## Sr2Pd3Sn4 [Fmmm]
ML-DFT-r2SCAN results
α_V/3 at 300 K: 17.6 ×10⁻⁶ K⁻¹

## monoclinic As2Te3 (100) covered by orthorhombic SrSn (010)
ML-r2SCAN+rVV10 results
remark: this method failed a lab check
work of separation (WoS): 0.81 J/m2

## Ti2In5/InGaAs2 (001) interface
ML-r2SCAN with HSE06 band edges results
remark: this method failed a lab check
Schottky barrier height for electrons: -0.12 eV

## triclinic Y-Ga-Ni-Ru compound Y6Ga5Ni7Ru [P-1]
ML-DFT-r2SCAN results
ω_p: 2.52 eV

## Zr5Te4 [I4/m]
ML-DFT-r2SCAN results
remark: without LO-TO splitting
highest phonon wavenumber at q = 0 (without LO–TO splitting): 217 cm^-1

## crystalline NbNi electrode on amorphous Al2O3
ML-DFT-r2SCAN results
remark: a learned potential made the glass; this method failed a lab check
gate electrode EWF: 4.13 eV

## Cu (111) bonded to delafossite-structured PdCoO2 (01−12)
ML-r2SCAN+rVV10 results
remark: this method failed a lab check
interfacial cleavage energy: 2.11 J/m2

## Mg/Ga2AsSb (001) interface
ML-DFT-r2SCAN results
specific interfacial energy: -0.16 J/m2

## monoclinic La2UCo8B14 (lanthanum uranium cobalt boride) [C2]
ML-r2SCAN, from the Fermi surface results
mean intraband plasma frequency: 1.39 eV

## monoclinic Cr-Cu-Ga compound Cr2CuGa3 [Cm]
ML-DFT-r2SCAN results
ω_p: 2.50 eV

## cubic RbF (100) deposited on tetragonal LaOF (100), coincidence cell 2
ML-r2SCAN+rVV10 with HSE06 band edges results
valence band offset of RbF with respect to LaOF: -2.58 eV

## orthorhombic Ag2UO2(V2O7) [Pmmn], Sr-for-Ag substitution
ML-r2SCAN with HSE06 band edges results
remark: further charges may be stable
transition level ε(0/1+) measured from the VBM: 2.20 eV

## tetragonal Ag2Bi2O3 (silver bismuth oxide) [I4/mmm]
ML-r2SCAN+rVV10 results
predicted bandgap energy: 0.00 eV

## 1L MoSe2 channel with an amorphous Ge0.6Mg0.4O1.6 dielectric
ML-r2SCAN with hybrid band edges results
remark: a learned potential made the glass; this method failed a lab check
ΔE_c (Ge0.6Mg0.4O1.6 relative to MoSe2): 0.84 eV

## 1L ZrSe2 in contact with As (0001)
ML-r2SCAN+rVV10 with HSE06 band edges results
remark: this method failed a lab check
Schottky barrier height for electrons: 0.23 eV

## amorphous B40Si38Li22 oxide
ML-r2SCAN+rVV10 results
remark: a learned potential made the glass
energy of formation: -2.71 eV/atom

## 60.4HfO2-18.8Ga2O3-15.4In2O3-5.4SnO2 glass (mol%)
ML-r2SCAN+rVV10 results
remark: a learned potential made the glass
density (d): 7.67 g/cm³

## crystalline Ru3W on amorphous HfSiO4
ML-DFT-r2SCAN results
remark: a learned potential made the glass
unrelaxed interfacial separation energy per unit area: 1.30 J/m2

## monoclinic La-Mg-In-Bi compound LaMgInBi3 [P2_1/m]
ML-r2SCAN+rVV10 results
predicted bandgap energy: 0.00 eV

## tetragonal Mg-Pd-In compound Mg4Pd2In [P4_2/mnm]
ML-DFT-r2SCAN results
bulk resistivity at room temperature: 11.6 μΩ·cm

## β-In0.5Ga1.5O3/β-Al0.75Ga1.25O3 on β-Al0.25In0.25Ga1.5O3(010)
an ML model of a dielectric-dependent hybrid+SOC results
remark: this method failed a lab check
conduction band offset of β-Al0.75Ga1.25O3 with respect to β-In0.5Ga1.5O3: 1.18 eV

## cubic Cr-Au-Ru-Ga compound CrAuRuGa [F-43m]
ML-DFT-r2SCAN results
predicted bandgap energy: 0.00 eV

## tetragonal Ti21Re2W4C26 (titanium rhenium tungsten carbide) [P4/nmm], (001) slab
ML-DFT-r2SCAN results
E_vac − E_F: 3.80 eV

## Ge13Sb21Se35Te31 glass
ML-r2SCAN+rVV10 results
remark: a learned potential made the glass
energy of formation: -0.09 eV/atom